Machine-learning estimates, not calculations

## hexagonal NbN(10-10)/WC-type MoP(10-11)
ML-predicted r2SCAN+rVV10 results
interfacial work of separation: 2.78 J/m2

## fcc Pt(111)/rhombohedral MgPdF6(0001)
ML-predicted r2SCAN+rVV10 results
remark: this method failed a lab check: work of separation
interfacial work of separation: 1.8 J/m2

## 413 MAX phase AlTi4N3(0001)/orthorhombic CrB(021)
ML-predicted r2SCAN+rVV10 results
interfacial work of separation: 6.3 J/m2

## cubic MgAu(110)/cubic SrHg(110)
ML-predicted r2SCAN+rVV10 results
interfacial work of separation: 1.49 J/m2

## cubic LaH2(111)/cubic V3Sb(111)
ML-predicted r2SCAN+rVV10 results
interfacial work of separation: 2.48 J/m2

## P6/mmm SrPd5(10-10) on P-3m1 Mg3Sb2(10-11)
ML-predicted r2SCAN+rVV10 results
remark: this method failed a lab check: work of separation
interfacial work of separation: 2.59 J/m2

## R3m GeTe(11-20) on I41/amd TiO2(101)
ML-predicted r2SCAN+rVV10 results
interfacial work of separation: 0.36 J/m2

## cubic GaP(111)B/hexagonal SrAgP(0001)
ML-predicted r2SCAN+rVV10 results
interfacial work of separation: 1.52 J/m2